ML estimates for real and hypothetical materials:

compound & method & result \\
\hline
PbTe(100)/hexagonal MoTe$_{2}$(0001) & ML-r2SCAN+rVV10 with HSE06 band edges & VBM of PbTe relative to MoTe$_{2}$ 0.40 eV \\
R-3m Ba3V2O8(0001) on P63/mmc MoTe2(0001) & ML-r2SCAN+rVV10 with HSE06 band edges & VBM of Ba$_{3}$V$_{2}$O$_{8}$ relative to MoTe$_{2}$ -0.76 eV \\
orthorhombic SrZrO$_{3}$(001)/Mg$_{3}$Sb$_{2}$(0001), coincidence cell 2 & ML-r2SCAN+rVV10 with HSE06 band edges & VBM of SrZrO$_{3}$ relative to Mg$_{3}$Sb$_{2}$ -4.12 eV \\
P21/c Ag2SiS3(001) on Fd-3m Ge(110) & ML-r2SCAN+rVV10 with HSE06 band edges & VBM of Ag$_{2}$SiS$_{3}$ relative to Ge -1.60 eV \\